Estimated by a model fitted to DFT

ML-estimated HSE06 predicts that Mg on Ga's site next to a vacancy of N in wurtzite GaN (remark: shallow levels aren't counted) has a transition level above valence band (+2/0) of 0.77 eV. ML-estimated HSE06 gives a nearest-neighbor pair of Zn replacing an Al atom and a Re_Al substitution in theta-Al2O3 (remark: shallow levels aren't counted) a 0/-1 level relative to the VBM of 4.55 eV. ML-predicted HSE06 gives a Cu interstitial beside a Sc atom occupying a Si site in α-quartz SiO2 (remark: shallow levels aren't counted) a ε(+1/0) − E_V of 2.48 eV. ML-estimated HSE06 predicts that As on Ga's site next to a vacancy of Ga in zinc-blende GaAs in F-43m (remark: shallow levels aren't counted) has a ε(0/-1) above the valence band maximum of 0.38 eV. estimated HSE06 predicts that In on Zr's site next to Ta on Zr's site in monoclinic ZrO2 (remark: shallow levels aren't counted) has a ε(0/-1) referenced to the valence band edge of 4.79 eV. ML-HSE06 predicts that substitutional Li on the Hf sublattice beside La at a Hf site in monoclinic HfO2 in P21/c (remark: shallow levels aren't counted) has an energy of the +1/0 transition above the valence band top of 0.51 eV. estimated HSE06 predicts that a complex of substitutional Au on the Ge sublattice and a F_i interstitial in diamond-cubic Ge in Fd-3m (remark: shallow levels aren't counted) has a -1/-2 thermodynamic level (from VBM) of 0.48 eV. ML-HSE06 gives substitutional Zn on the Ge site next to a vacant Ge site in α-quartz GeO2 in P3121 (remark: shallow levels aren't counted) a -1/-2 level, VBM-referenced of 2.98 eV. ML-predicted HSE06 predicts that one N atom in place of a host B atom and a vacancy left by a missing B atom side by side in bulk hexagonal BN (remark: shallow levels aren't counted) has a transition level above valence band (-2/-3) of 5.26 eV. ML-predicted HSE06 gives a complex of Sr at a W site and the Se vacancy in bulk 2H-WSe2 (remark: shallow levels aren't counted) a transition level above valence band (-1/-2) of 1.09 eV. ML-estimated HSE06 gives a nearest-neighbor pair of a N atom at an interstitial site and substitutional Sc on the Zn sublattice in InGaZnO4 in P2/m (an ordered alloy) (remark: shallow levels aren't counted) a transition level for +2/+1 relative to the VBM of 1.16 eV. ML-HSE06 gives Mn on Ga's site next to Ta on Ga's site in beta-Ga2O3 (remark: shallow levels aren't counted) a +3/+2 ionization level above the VBM of 0.93 eV. ML-predicted HSE06 gives an extra, interstitial H atom paired with an extra, interstitial N atom in β-Si3N4 (remark: shallow levels aren't counted) a thermodynamic +2/+1 level above the valence band of 0.24 eV. ML-estimated HSE06 gives the Na_In-P_In pair in zinc-blende InP (remark: shallow levels aren't counted) a +1/0 level, VBM-referenced of 0.05 eV. surrogate HSE06 predicts that the 1NN complex of Mn at an interstitial site with the Cu interstitial in silicon (remark: shallow levels aren't counted) has a transition level above valence band (+2/+1) of 0.52 eV. estimated HSE06 predicts that Ag at an Al site next to Li on the Al site in wurtzite AlN in P63mc (remark: shallow levels aren't counted) has an energy of the 0/-1 transition above the valence band top of 1.33 eV. ML-HSE06 gives Ca on Zr's site next to Re on Si's site in zircon-type ZrSiO4 (remark: shallow levels aren't counted) a transition level above valence band (-1/-2) of 4.93 eV. estimated HSE06 gives an extra, interstitial O atom beside an extra, interstitial C atom in CuAu-I ordered InGaAs2 (an ordered alloy) (remark: shallow levels aren't counted) an energy of the +2/0 transition above the valence band top of 0.29 eV. ML-estimated HSE06 gives an extra Cr atom between lattice sites directly beside Cl on the C sublattice in 4H-SiC in P63mc (remark: shallow levels aren't counted) a E(+4/+3) − E_VBM of 0.34 eV. estimated HSE06 gives Ru at a site normally held by Ge next to an extra H atom between lattice sites in zinc-blende SiGe in F-43m (an ordered alloy) (remark: shallow levels aren't counted) a E(+1/0) − E_VBM of 0.73 eV. ML-predicted HSE06 predicts that a nearest-neighbor pair of Cl replacing a Sb atom and C in place of one Ga atom in GaSb-I (remark: shallow levels aren't counted) has a transition level above valence band (+1/0) of 0.48 eV.